Calculated results with some random noise added

* zinc-blende Si₀.₅Ge₀.₅, Si vacancy defect adjacent to interstitial F, alloy with ordered site occupancy: approximate HSE06 (remark: v_Si–F_i(+1) can rearrange into a lower defect; v_Si–F_i(0) can rearrange into a lower defect) (0/+) level relative to the valence band maximum 0.33 eV
* low quartz (SiO₂), C substitutional on O adjacent to interstitial Na: approximate HSE06 (remark: C_O–Na_i(+2) may not be converged; C_O–Na_i(+1) is lower with its parts further apart) (+/2+) level relative to the valence band maximum 1.41 eV
* 4H-SiC (P63mc), Be on Si's site next to Be on Si's site: approximate HSE06 (remark: Be_Si–Be_Si can rearrange into a lower defect) (2-/-) level relative to the valence band maximum 0.71 eV
* alpha-Al₂O₃ (R3̄c), Ge substitutional on Al adjacent to a Zr substitutional on Al: approximate HSE06 (2-/-) level relative to the valence band maximum 7.06 eV
* monoclinic ZrO2 (P21/c), F on O's site next to Nb on Zr's site: approximate HSE06 (0/+) level relative to the valence band maximum 3.67 eV
* h-BN (P63/mmc), C on B's site next to C on B's site: approximate HSE06 acceptor ionization energy (-/0) 5.49 eV
* InGaZnO₄ (P2/m), interstitial O adjacent to interstitial O, alloy with ordered site occupancy: approximate HSE06 (remark: O_i–O_i(-4) may not be converged; at or just beyond a band edge in HSE06) (4-/2-) level relative to the valence band maximum 2.33 eV
* InP, P antisite on the In site adjacent to a Si substitutional on In: approximate HSE06 (+/2+) level relative to the valence band maximum 0.52 eV
* AlN, C substitutional on N adjacent to a N vacancy defect: approximate HSE06 (0/+) level relative to the valence band maximum 1.51 eV
* ordered Hf₀.₅Zr₀.₅O₂ (Pc), Sr substitutional on Hf adjacent to a Ta substitutional on Hf, alloy with ordered site occupancy: approximate HSE06 (remark: the host may rearrange around Sr_Hf–Ta_Hf(+1)) (-/+) level relative to the valence band maximum 1.22 eV
* β-Si3N4 (P63/m), B on Si's site next to a vacancy of N: approximate HSE06 (0/2+) level relative to the valence band maximum 1.6 eV
* monoclinic HfO2 (P21/c), La on Hf's site next to N on O's site: approximate HSE06 (remark: La_Hf–N_O(+4) may not be converged; the host may rearrange around La_Hf–N_O(+3); the host may rearrange around La_Hf–N_O(+4)) (3+/4+) level relative to the valence band maximum 0.24 eV
* diamond cubic Si (Fd-3m), Pt on Si's site next to interstitial F: approximate HSE06 (remark: at or just beyond a band edge in HSE06) (2-/-) level relative to the valence band maximum 1.11 eV
* HfSiO4 (I41/amd), interstitial H next to interstitial H: approximate HSE06 (0/2+) level relative to the valence band maximum 3.8 eV
* GaN, interstitial N: approximate HSE06 (+/2+) level relative to the valence band maximum 0.33 eV
* rhombohedral LaAlO3 (R-3c), N on O's site next to a vacancy of La: approximate HSE06 (+/2+) level relative to the valence band maximum 0.73 eV